Estimates for ideal, clean interfaces

Calculations on an YPt2(111) [Fd-3m]/RhF3(01-12) [R-3c] stack with ML-estimated r2SCAN+rVV10 (remark: this method failed a lab check: work of separation) yield a work of separation per unit area of 4 J m-2.